Task: estimate the ML-r2SCAN with HSE06 band edges result for a Zn<sub>O</sub> center in ordered Hf<sub>0.5</sub>Ti<sub>0.5</sub>O<sub>2</sub> (space group P-1, triclinic) (remark: further charges may be stable).
Answer: E(1+/0) - E<sub>VBM</sub> 3.87 eV

Task: estimate the ML-r2SCAN with HSE06 band edges result for In on Cd's site in Cu2CdSnSe2S2 (space group C2) (remark: further charges may be stable).
Answer: E(1+/0) - E<sub>VBM</sub> 0.83 eV

Task: estimate the ML-r2SCAN with HSE06 band edges result for a S<sub>F</sub> center in Ba1 F4 Hg1 (space group Cmc2<sub>1</sub>, orthorhombic) (remark: further charges may be stable).
Answer: E(1+/0) - E<sub>VBM</sub> 1.82 eV

Task: estimate the ML-HSE06 result for a Sb<sub>La</sub> center in La1 O4 Sb1 (space group P2<sub>1</sub>/c, monoclinic) (remark: further charges may be stable).
Answer: E(1+/0) - E<sub>VBM</sub> 1.52 eV

Q: What does ML-HSE06 give for a Sc<sub>Ca</sub> center in Ca2 Si1 (space group Pnma, orthorhombic) (remark: further charges may be stable)?
A: The E(1+/0) - E<sub>VBM</sub> is 0.69 eV.

Task: estimate the ML-r2SCAN with HSE06 band edges result for an O<sub>i</sub> center in Lu8 O11 (space group Cc, monoclinic) (remark: further charges may be stable).
Answer: E(1+/0) - E<sub>VBM</sub> 0.11 eV

Task: estimate the ML-r2SCAN with HSE06 band edges result for a La<sub>Si</sub> center in La4 O13 Si4 (space group P2<sub>1</sub>, monoclinic) (remark: further charges may be stable).
Answer: E(1+/0) - E<sub>VBM</sub> 1.07 eV

Task: estimate the ML-DD-RSH-CAM result for a Sn<sub>Se</sub> center in Hf1 Se3 Sn1 (space group Pnma, orthorhombic) (remark: further charges may be stable).
Answer: E(1+/0) - E<sub>VBM</sub> 0.76 eV

Task: estimate the ML-HSE06 result for a Cl<sub>O</sub> center in Ge1 Mg1 O3 (space group C2/c, monoclinic) (remark: further charges may be stable).
Answer: E(1+/0) - E<sub>VBM</sub> 3.98 eV

Q: What does ML-HSE06 give for a Ca<sub>i</sub> center in C2 Ca1 O6 Zn1 (space group R-3, rhombohedral) (remark: further charges may be stable)?
A: The E(1+/0) - E<sub>VBM</sub> is 4.33 eV.

Q: What does ML-r2SCAN with HSE06 band edges give for a Sc<sub>Zn</sub> center in spinel ZnSc<sub>2</sub>S<sub>4</sub> (remark: further charges may be stable)?
A: The E(1+/0) - E<sub>VBM</sub> is 1.58 eV.

Q: What does ML-HSE06 give for a La<sub>Ca</sub> center in ordered Sr<sub>0.75</sub>Ca<sub>0.25</sub>O (space group Cmmm, orthorhombic) (remark: further charges may be stable)?
A: The E(1+/0) - E<sub>VBM</sub> is 4.86 eV.